Approximate values from a learned model.

According to ML-HSE06 + SOC, the Ge0.96875Si0.03125/Ge0.8125Si0.1875 interface, pseudomorphic on In0.375Ga0.625As(001) (remark: this method failed a lab check) has an electron barrier from the first layer into the second of 0.0 eV. At the ML-r²SCAN level, a (001)-oriented surface of Ca3Pt2Ti9 (space group Immm, no. 71) shows a work function of 2.7 eV.